Surrogate-model predictions

We ran ML-r2SCAN on Ba2InPb in Amm2 and found that its mean phonon frequency is 71.9 cm-1.